Q: What does ML-r2SCAN+rVV10 give for amorphous Si92Zr8 oxynitride with 46% N (remark: a learned potential made the glass)?
A: The Young's modulus E is 150 GPa.

Q: What does ML-r2SCAN+rVV10 give for 67.5SnO2-27.8Ga2O3-4.6Al2O3 glass (mol%) (remark: a learned potential made the glass)?
A: The Young's modulus E is 132 GPa.

Task: estimate the ML-r2SCAN meta-GGA result for amorphous Fe76B20Al4 (remark: a learned potential made the glass; the modulus is about 15% above a fully relaxed glass's).
Answer: Young's modulus E 173 GPa

Task: estimate the ML-r2SCAN+rVV10 result for amorphous Mg60Sn40 oxide (remark: a learned potential made the glass).
Answer: Young's modulus E 132 GPa

Task: estimate the ML-r2SCAN+rVV10 result for amorphous Zn45Se32Sn23 oxide (remark: a learned potential made the glass).
Answer: Young's modulus E 76 GPa

Q: What does ML-r2SCAN meta-GGA give for amorphous Co49Si51 (remark: a learned potential made the glass; the modulus is about 15% above a fully relaxed glass's)?
A: The Young's modulus E is 185 GPa.

Q: What does ML-r2SCAN+rVV10 give for 63.2TiO2-31.6ZrO2-5.3Ta2O5 glass (mol%) (remark: a learned potential made the glass)?
A: The Young's modulus E is 125 GPa.

Q: What does ML-r2SCAN+rVV10 give for amorphous Zn66Sn18Ga16 oxide (remark: a learned potential made the glass)?
A: The Young's modulus E is 105 GPa.